Estimates, from a fitted model

For each compound: ML-estimated formation enthalpy [eV/at.]; ML-estimated Debye temperature θ_D [kelvin]; ML-estimated total thermal conductivity [W/(cm K)]
Zr$_3$Al$_2$O$_9$ (zirconium aluminum oxide) -3.68, 650, 0.043
Ir$_{0.67}$Te$_{0.03}$S$_{1.97}$ -0.46, 360, 0.09
Rb$_4$MnZn$_3$Br$_{12}$ (rubidium manganese zinc bromide) -1.55, 140, 0.0056
Nb$_3$PS$_6$ -1.10, 380, 0.028
Si$_5$Te$_9$S$_{28}$ -0.26, 190, 0.015
Pt$_2$FeSi (platinum iron silicide) -0.51, 260, 0.11
TmRu$_2$ intermetallic -0.34, 250, 0.14
Er$_2$SbP -1.43, 270, 0.09
YWN$_3$ (yttrium tungsten nitride) -1.06, 370, 0.074
N$_{16}$F$_{17}$ -0.44, 150, 0.023
AgSe (silver selenide) -0.10, 150, 0.023
Sn$_{0.24}$Ge$_{0.76}$ (tin germanide) 0.02, 300, 0.08
NaSiSN -1.16, 460, 0.054
Ti$_3$Mn$_2$Zn$_4$H$_4$O$_{14}$ -2.19, 470, 0.018
BaZn(SiO$_3$)$_2$ [No. 15] -3.01, 420, 0.022
sulfur difluoride (SF$_2$) -1.43, 180, 0.018